monoclinic Ta2O5 (100) deposited on cubic ScAl3 (100), lattice match 2 by ML-r2SCAN+rVV10 (remark: this method failed a lab check) => W_sep 1.8 J m⁻²
tetragonal CuAl2 (211) deposited on tetragonal SnO2 (100), lattice match 4 by ML-r2SCAN+rVV10 (remark: this method failed a lab check) => W_sep 2.5 J m⁻²